| crystal | method | remark | barrier height ΦBn [eV] |
|---|---|---|---|
| CoAl on Ga2AsSb(001) | ML-r2SCAN with HSE06 band edges | this method failed a lab check | 0.1 |